{"formula": "AgScO2", "sg": "P-3m1, trigonal", "xc": "ML-HSE06", "high-frequency dielectric constant ε∞": 4.9}